Machine-learning estimates, not calculations

ML-predicted HSE predicts that a pair made of Ga incorporated on the Si sublattice and vanadium incorporated on the Si sublattice in 4H-carborundum (#186) has a pairing energy (positive = bound) for (Ga_{Si}-vanadium_{Si})⁻ formed from Ga_{Si}⁻ + vanadium_{Si}⁰ of 0.13 eV.